Estimates for ideal, clean interfaces

formula & theory & remark & result \\
\hline
Sn(100) on O-ended PtCoO2(01−11) (delafossite structure) & estimated r²SCAN+rVV10 & this method has passed no lab check, and failed one on pairs that react & reversible work per unit area to separate the interface into two free surfaces 1.9 J/m² \\
hexagonal Ru(0001)/hexagonal LiPd(0001) interface & estimated r²SCAN+rVV10 & - & work per unit area to separate the interface into two free surfaces 3.8 J/m² \\
rhombohedral Bi(01$\bar{1}$5)/C15 LuIr$_2$(111) interface & estimated r²SCAN+rVV10 & - & work per unit area to separate the interface into two free surfaces 2 J/m² \\
Fm-3m NdSe(100) on Pm-3m Ti3AlN(110) & estimated r²SCAN+rVV10 & - & work per unit area to separate the interface into two free surfaces 2.3 J/m² \\
Pm-3m PrMg(100) on Cmcm BaCu4S3(010) & estimated r²SCAN+rVV10 & this method failed a lab check: work of separation & work per unit area to separate the interface into two free surfaces 1.4 J/m² \\
α-W(100)/hexagonal Zn(10$\bar{1}$0) interface & estimated r²SCAN+rVV10 & - & work per unit area to separate the interface into two free surfaces 3.7 J/m² \\
R-3m RbErS2(0001) on P-3m1 BaMg2Sb2(0001) & estimated r²SCAN+rVV10 & - & work per unit area to separate the interface into two free surfaces 0.2 J/m² \\
1T-PtTe$_2$(0001)/bcc Mo(111) interface & estimated r²SCAN+rVV10 & - & work per unit area to separate the interface into two free surfaces 2.1 J/m² \\
cubic Si(110)/rhombohedral CaPtF$_6$(01$\bar{1}$2) interface & estimated r²SCAN+rVV10 & - & work per unit area to separate the interface into two free surfaces 2.3 J/m² \\
cubic YH$_2$(110)/face-centered cubic Ag(111) interface & estimated r²SCAN+rVV10 & - & work per unit area to separate the interface into two free surfaces 1.7 J/m² \\
cubic Pd$_{13}$Te$_3$(100)/orthorhombic Nb$_3$B$_4$(001) interface & estimated r²SCAN+rVV10 & - & work per unit area to separate the interface into two free surfaces 5 J/m² \\
cubic NiMnSb(111)/hexagonal Sc$_5$Si$_3$(0001) interface & estimated r²SCAN+rVV10 & - & work per unit area to separate the interface into two free surfaces 2.8 J/m² \\